Estimates, from a fitted model

ML-estimated bulk modulus [GPa]
TaNbFe₂O₈: 200
SnBS₂Cl: 23.1
Sn₂Te (#12): 34.2
Ti₀.₉Ce₀.₁O₂: 178
NaCoF₆: 18.8
Sb₀.₇₈₂₁Dy₀.₀₀₇₉Bi₁.₁₅S₃.₀₆: 34.3
Er₂Ti₂S₇ (#227): 87
YPd₅Au₂: 157
PrCrP₃: 111
AsAlTe3 (R-3): 30.0
Ba₃Ta₄O₁₂F₂: 129
Ca1.06SiCo0.94O4: 113
Sm₁.₆Bi₀.₄Ir₂O₇: 192
PrCaO₃: 117
GaRe₂C: 255
Mg₇Nb₂S₁₂ (#67): 61
InB₂: 129
HfSe1.25Te0.75: 35.6
K₂DyClO₂: 45.5
Sb₅.₄Te₁.₆Mo₃: 111
K0.8Na1.2MgC2O6 (R-3m): 59
KYb₂GaGePt₃: 91
Na₂BiPbSe₂I₃: 23.3
NaCrTiO4: 121
GeLi₃P₃Zn: 50
Sm1.93Bi0.07Ir2O7: 199
CoRu4P12: 182
HoVB4: 214
Cd2S: 49.4